Estimated by a model fitted to DFT

a Cu2GeTe3(101)/TiSi2(001) [Fddd] stack was studied in ML-estimated r2SCAN+rVV10, where its work per unit area to separate the interface into two free surfaces equals 1.77 J m⁻².